None of the values below was calculated or measured; each is a machine-learned estimate of what the named method would yield. Some random noise has been added.

At the ML-estimated HSE06 level, the complex binding energy (positive if bound) for neutral pair from neutral constituents for H on O's site next to interstitial F in alpha-quartz GeO2 (P3121) is 3.3 eV.
The ML-estimated HSE06 pairing energy (neutral pair from neutral constituents, positive if bound) for a Vac(Sn)-Co(i) pair in rutile tin dioxide (P4_2/mnm) is 9.11 eV.
With ML-estimated HSE06, the binding energy E_b for neutral pair from neutral constituents (positive = bound) for Sn on Ce's site next to interstitial Mn in ceria (CeO2) (Fm-3m) is 1.9 eV.
ML-estimated HSE06 | Ru at an interstitial site complexed with O-site As (Ru_i–As_O) in hexagonal La2O3 | binding energy (positive if they attract) (between neutral defects) | about 3.3 eV
Method: ML-estimated HSE06; property: binding energy E_b for neutral pair from neutral constituents (energy cost of separating the pair); structure: a nitrogen dopant on an oxygen site paired with an yttrium dopant on a silicon site in hafnon (HfSiO₄); value: about 1.7 eV.
Estimated binding energy (neutral pair from neutral constituents, positive if bound) for a vacancy of Cd next to Bi on Cd's site in zinc-blende CdTe (F-43m) (ML-estimated HSE06): about 1.24 eV.
With exchange and correlation described by ML-estimated HSE06, the pair binding energy for a defect pair in monolayer WS2 with gallium at a site normally held by W next to antimony at a site normally held by W (remark: all defects neutral) is about 1.03 eV.
The binding energy (positive if they attract) (between neutral defects) obtained with ML-estimated HSE06 for a vacancy of O next to Bi on Hf's site in HfZrO4 (Pc, an ordered alloy) is 1.69 eV.
We report the ML-estimated HSE06 complex binding energy (> 0 is attractive) for neutral pair from neutral constituents for the V_Ga-Cu_Ga complex in zinc-blende GaSb (F-43m) as -0.1 eV.
Using ML-estimated HSE06, we find that the binding energy (positive if they attract) (between neutral defects) for the (Ag$_\text{La}$–Bi$_\text{O}$) defect complex in rhombohedral LaAlO$_3$ is 4.80 eV.
Going by ML-estimated HSE06, the binding energy (energy cost of separating the pair) for neutral pair from neutral constituents for a complex of a vacant tungsten site and substitutional silicon on the sulfur site in tungstenite (tungsten disulfide) (P6$_{3}$/mmc) should be 1.8 eV.
ML-estimated HSE06 puts the complex binding energy (energy released on pairing) for neutral defects for Ba on In's site next to Cu on In's site in zinc-blende InP (F-43m) at 0.3 eV.
For a complex of tantalum at an interstitial site and manganese at an interstitial site in m-HfO2, the binding energy (positive if bound) for neutral defects at the ML-estimated HSE06 level of theory is 0.8 eV.
Applied to the first-neighbour pair formed by a single manganese atom replacing Mo and the chlorine adatom in monolayer MoSe2, ML-estimated HSE06 gives the pair binding energy (energy of the isolated neutral defects minus that of the neutral pair) as 1.04 eV.
With ML-estimated HSE06, the E_bind (positive if bound) for neutral pair from neutral constituents for a vacancy of Mo next to interstitial Pt in 2H-MoS2 (P63/mmc) is 3.8 eV.
For the pair binding energy for neutral defects (positive means attraction) of the tantalum–titanium complex (Taᵢ–Tiᵢ) in hexagonal La₂O₃, ML-estimated HSE06 yields 0.2 eV.
